{"compound": "melt-quenched amorphous aluminum zinc oxide (Zn/(Al+Zn) = 0.38)", "method": "ML-r2SCAN+rVV10", "remark": "a learned potential made the glass", "density [g/cm³]": 3.88}
{"compound": "melt-quenched amorphous silicon boron barium oxide (B/(Si+B+Ba) = 0.29, Ba/(Si+B+Ba) = 0.19)", "method": "ML-r2SCAN+rVV10", "remark": "a learned potential made the glass", "density [g/cm³]": 3.00}
{"compound": "melt-quenched amorphous SbTe4", "method": "ML-r2SCAN+rVV10", "remark": "a learned potential made the glass", "density [g/cm³]": 5.87}
{"compound": "melt-quenched amorphous Sb-Te-Ge (23 at.% Te and 18 at.% Ge, balance Sb)", "method": "ML-r2SCAN+rVV10", "remark": "a learned potential made the glass", "density [g/cm³]": 5.97}
{"compound": "melt-quenched amorphous indium gallium zinc silicon oxide (Ga/(In+Ga+Zn+Si) = 0.21, Zn/(In+Ga+Zn+Si) = 0.13, Si/(In+Ga+Zn+Si) = 0.09)", "method": "ML-r2SCAN+rVV10", "remark": "a learned potential made the glass", "density [g/cm³]": 6.02}
{"compound": "amorphous Fe48B28Ni18Zr6", "method": "ML-r²SCAN", "remark": "a learned potential made the glass", "density [g/cm³]": 7.33}
{"compound": "a-Mg-Sr-Ta (25 at.% Sr and 5 at.% Ta, balance Mg)", "method": "ML-r²SCAN", "remark": "a learned potential made the glass", "density [g/cm³]": 2.65}
{"compound": "melt-quenched amorphous strontium hafnium oxide (Hf/(Sr+Hf) = 0.26)", "method": "ML-r2SCAN+rVV10", "remark": "a learned potential made the glass", "density [g/cm³]": 5.63}
{"compound": "melt-quenched amorphous MgZrON (26.7 at.% Mg, 17.1 at.% Zr, 46.6 at.% O and 9.5 at.% N)", "method": "ML-r2SCAN+rVV10", "remark": "a learned potential made the glass", "density [g/cm³]": 4.18}
{"compound": "melt-quenched amorphous tantalum germanium titanium oxide (Ta0.82Ge0.1Ti0.08O2.41)", "method": "ML-r2SCAN+rVV10", "remark": "a learned potential made the glass", "density [g/cm³]": 6.95}
{"compound": "melt-quenched amorphous ZrAlON (31.5 at.% Zr, 7.4 at.% Al, 34.8 at.% O and 26.3 at.% N)", "method": "ML-r2SCAN+rVV10", "remark": "a learned potential made the glass", "density [g/cm³]": 5.22}
{"compound": "amorphous Ge39As7Se54", "method": "ML-r2SCAN+rVV10", "remark": "a learned potential made the glass", "density [g/cm³]": 4.55}
{"compound": "melt-quenched amorphous TiSiZrON (19.8 at.% Ti, 16.2 at.% Si, 3.6 at.% Zr, 23 at.% O and 37.5 at.% N)", "method": "ML-r2SCAN+rVV10", "remark": "a learned potential made the glass", "density [g/cm³]": 3.80}
{"compound": "melt-quenched amorphous As-Ge-Te (34 at.% Ge and 19 at.% Te, balance As)", "method": "ML-r2SCAN+rVV10", "remark": "a learned potential made the glass", "density [g/cm³]": 5.17}
{"compound": "melt-quenched amorphous Si-Hf-O (cation ratio Si:Hf = 73:27)", "method": "ML-r2SCAN+rVV10", "remark": "a learned potential made the glass", "density [g/cm³]": 3.84}
{"compound": "amorphous Si49B30S13P8 oxide", "method": "ML-r2SCAN+rVV10", "remark": "a learned potential made the glass", "density [g/cm³]": 2.24}